Surrogate-model predictions for known or invented materials:

ML-HSE06, on the structure from r²SCAN+rVV10 gives SrLa₇SmSn₇O₂₀ in P-1 an electronic permittivity in HSE06 of 4.83.
ML-r²SCAN predicts that MgBa₂CrN₄ in Pmn2₁ has an electronic permittivity of 6.05.
ML-HSE predicts that Na2Pb3I8 in C2/m has an electronic permittivity of 4.49.
ML-HSE predicts that RhGe₁₆F₃₁ in P1 has an electronic permittivity of 2.92.
ML-r²SCAN predicts that CuC₆N₄H₆ in P2 has an electronic permittivity by r2SCAN of 3.08.
ML-r²SCAN gives RbNbBi₂P₂O₁₂ in P-1 an electronic permittivity by r2SCAN of 3.84.
ML-HSE predicts that Mg5Se4S in P3m1 has an electronic permittivity of 4.12.
ML-HSE gives Li₄Cd₂P₂SeS₂ in P-3 an electronic permittivity of 5.77.
ML-r²SCAN gives Ba₁₂B₂Se₅O₁₀ in P-1 an electronic permittivity of 4.15.
ML-HSE predicts that Sc15InTa16O64 in C2 has an electronic permittivity of 4.37.
ML-HSE gives Ba₂CaGa₂N₄ in C2/m an electronic permittivity of 5.84.
ML-HSE gives Zn₃O₂Cl₂ in P2₁/c an electronic permittivity of 3.32.
ML-r²SCAN and PBEsol+U predicts that NdSbS₃ in Pnma has an electronic permittivity of 10.5.
ML-r²SCAN predicts that AgGa(SeO4)2 in C2/m has an electronic permittivity of 3.27.
ML-r²SCAN gives Ca₈HgGe₁₅O₄₀ in Cm an electronic permittivity of 3.87.
ML-r²SCAN gives Ca₃La₂UP₆ in C2/m an electronic permittivity by r2SCAN of 11.3.
ML-r²SCAN and r²SCAN+rVV10 gives SbAsBe3 in C2/m an electronic permittivity of 11.1.
ML-HSE gives BaAu₂F₈ in P-1 an electronic permittivity of 2.54.
ML-r²SCAN and r²SCAN+rVV10 gives C8H16Cl5NbO2 in P-1 an electronic permittivity of 2.82.
ML-r²SCAN and r²SCAN+rVV10 gives CeAgGeTe₃ in P2₁/m an electronic permittivity of 13.8.
ML-r²SCAN predicts that Nd₂O₂Te in I4/mmm has an electronic permittivity of 6.27.
ML-HSE predicts that Ge3N4 in P21/m has an electronic permittivity of 4.65.
ML-HSE predicts that K6ZnF8 in R-3 has an electronic permittivity of 1.92.
ML-r²SCAN predicts that YAlTeO₆ in P-31c has an electronic permittivity of 3.48.